Estimates for ideal, clean interfaces

surrogate r2SCAN+rVV10 gives a P4₂/nmc Nb₄O₅(100)/Cmcm BaPd(010) stack an ideal work of separation (W_sep) of 1.73 J/m2.
surrogate r2SCAN+rVV10 gives a Pnma CaSnO₃(010)/F4̄3m AlP(110) stack an ideal work of separation (W_sep) of 2.02 J/m2.
surrogate r2SCAN+rVV10 predicts that an I4/mmm MoSi₂(101)/Pnma YF₃(010) stack (remark: this method failed a lab check: work of separation) has an ideal work of separation (W_sep) of 0.33 J/m2.
surrogate r2SCAN+rVV10 predicts that Fd-3m YIr2(111) on Pnma YAlO3(110) (remark: this method failed a lab check: work of separation) has an ideal work of separation (W_sep) of 2.2 J/m2.
surrogate r2SCAN+rVV10 gives a Pm3̄m TmAu(110)/I4/m Ba₂CaWO₆(112) stack (remark: this method failed a lab check: work of separation) an ideal work of separation (W_sep) of 1.9 J/m2.
surrogate r2SCAN+rVV10 predicts that a P6₃/mcm Zr₅Al₃C(101̄1)/C2/m TiO(001) stack has an ideal work of separation (W_sep) of 2.9 J/m2.
surrogate r2SCAN+rVV10 predicts that a Pm3̄m ScAl₃(100)/Pm3̄m LaPd₃(110) stack has an ideal work of separation (W_sep) of 3.68 J/m2.
surrogate r2SCAN+rVV10 predicts that a P6̄2m Pd₂Si(112̄1)/Pm3̄m TiIr₃(111) stack has an ideal work of separation (W_sep) of 4.13 J/m2.
surrogate r2SCAN+rVV10 gives an Im3̄m Na(110)/Fddd TiGe₂(010) stack an ideal work of separation (W_sep) of 1.12 J/m2.
surrogate r2SCAN+rVV10 predicts that a F4̄3m CdSe(110)/Fm3̄m PbS(100) stack has an ideal work of separation (W_sep) of 0.53 J/m2.
surrogate r2SCAN+rVV10 gives a Fd3̄m Pd₁₃Te₃(111)/P3̄c1 Mg₄Nb₂O₉(0001) stack (remark: this method failed a lab check: work of separation) an ideal work of separation (W_sep) of 1.2 J/m2.
surrogate r2SCAN+rVV10 gives a Fm3̄m Ac(110)/Fm3̄m NbN(100) stack an ideal work of separation (W_sep) of 1.5 J/m2.